Surrogate-model predictions

The C_Hf substitutional defect next to one F atom in an interstitial position in monoclinic HfO2 was studied in ML-estimated HSE06, where its binding energy associated with C_Hf(+1) + F_i(0) → C_Hf–F_i(+1) equals 1.25 eV.
Vacancy-mediated P diffusion in SiO2 in P3221 (α-quartz, on O's site, paired with a vacancy of O, charge +3) was studied in surrogate r2SCAN, where its hopping barrier for long-range diffusion equals 3.51 eV.
Within surrogate HSE06, a single Sc atom replacing Si adjacent to Co at an interstitial site in 3C-SiC in F-43m is found to have a Fermi-level-dependent binding energy at the valence band's top of 1.13 eV.
Within surrogate HSE06, a complex of the Li_Ga substitutional defect and the W-on-Ga substitution at nearest-neighbour separation in beta-Ga2O3 in C2/m is found to have a binding energy (positive if they attract) (Fermi level at the host's own trapped hole's level) of -0.2 eV.
Mobile interstitial Al in the +1 charge state in ZrO2 in P21/c (monoclinic) was studied in ML-predicted r2SCAN, where its migration barrier equals 2.55 eV.
Na on Al's site next to a vacancy of Al in θ-Al2O3 was studied in ML-estimated HSE06 (remark: shallow levels aren't counted), where its transition level above valence band (-2/-3) equals 2.38 eV.
Within ML-predicted HSE06, a single Sc atom replacing Ga with Si at a site normally held by N as its nearest neighbour in hexagonal GaN is found to have an energy gain upon Sc_Ga(0) + Si_N(+5) → Sc_Ga–Si_N(+5) of 0.7 eV.